ML estimates for possibly hypothetical materials (not first-principles results):

PtS2O6F2 in P-3
functional: ML-r²SCAN+rVV10
estimated band gap: 2.14 eV

In0.3125Ga0.6875As0.875Sb0.125/In0.3125Al0.3125Ga0.375P on InP(001)
functional: ML-HSE06+SOC
remark: this method failed a lab check
electron barrier from the first layer into the second: 0.54 eV